# Predictions of a model fitted to DFT for real and hypothetical materials

compound, space group, case, functional, 50% thermal conductivity accumulation frequency [1/cm]
Mg₄MnTe₄O, I-4, absolute temperature 300 K, ML-r2SCAN+rVV10, 28.9
Ca₂Al₆CdOs₃O₁₈, P-42₁c, absolute temperature 300 K, ML-r²SCAN, 65.6
Rb₃Cu₃SiS₇, R-3m, absolute temperature 300 K, ML-r²SCAN, 29.0
zinc hafnium nitride (ZnHfN₂), P3m1, absolute temperature 300 K, ML-r²SCAN, 72.8
BaSrIn2Se5, Pca21, at 300 K, ML-r2SCAN+rVV10, 27.8
Ba₂ZnAsN, P2₁/m, absolute temperature 300 K, ML-r2SCAN+rVV10, 41.1
SrGeSiS4, P21/m, at 300 K, ML-r2SCAN+rVV10, 39.3
Rb₂Be₂Si₂O₇, Pnn2, absolute temperature 300 K, ML-r²SCAN, 118
copper tungsten technetium oxide (Cu₂WTcO₆), R-3, absolute temperature 300 K, ML-r2SCAN+U, 69.2
LiZnN, F-43m, at 300 K, ML-r²SCAN, 105
ZnHfTeO₆, P312, absolute temperature 300 K, ML-r²SCAN, 60.6
strontium fluoroiodide, P6₃cm, absolute temperature 300 K, ML-r2SCAN+rVV10, 45.4
LiPr₂(SO₄)₂F₃, Cmc2₁, absolute temperature 300 K, ML-r²SCAN, 48.8
CuInTeS, I212121, at 300 K, ML-r²SCAN, 30.7
Sr₃SnBi₂Te₃F₁₀, P-62m, absolute temperature 300 K, ML-r²SCAN, 37.1
tetragonal Ca₃Mn₂O₇, -, absolute temperature 300 K, ML-r2SCAN+U, 110
rubidium tin sulfide (Rb₄SnS₄), P-42₁c, absolute temperature 300 K, ML-r²SCAN, 22.9
Li₂GeSe₃, Cmc2₁, absolute temperature 300 K, ML-r²SCAN, 30.6
Y₂TeSe₂, I4₁md, absolute temperature 300 K, ML-r2SCAN+rVV10, 40.1
GdGa₂Si₄BiO₁₄, P2₁/c, absolute temperature 300 K, ML-r²SCAN, 51.1
thallium arsenic selenide, R3m, absolute temperature 300 K, ML-r2SCAN+rVV10, 22.0
Ag₂BO₂(OH), Pnma, absolute temperature 300 K, ML-r²SCAN, 47.2
Sr2GeO4, P21/c, at 300 K, ML-r²SCAN, 50.6
Y2CClF, Cm, at 300 K, ML-r2SCAN+rVV10, 67.8
In₂GeSe, I-42d, absolute temperature 300 K, ML-r2SCAN+rVV10, 30.1
MgGa₂Si₃O₁₀, P2₁/m, absolute temperature 300 K, ML-r²SCAN, 70.3
Ca₂ZnPN, P2₁/m, absolute temperature 300 K, ML-r2SCAN+rVV10, 64.4
Sc₂Cd₃H₃I₈Br₃, P4/nmm, absolute temperature 300 K, ML-r2SCAN+rVV10, 24.1
Sr₃MgGeP₄, Pnna, absolute temperature 300 K, ML-r²SCAN, 43.5
Ag₈Al₈OS₁₅, C2, absolute temperature 300 K, ML-r²SCAN, 35.6
Ca3Co(CN)3, P63/m, at 300 K, ML-r²SCAN, 58.6
FrAlF₄·2H₂O, C2/c, absolute temperature 300 K, ML-r²SCAN, 47.1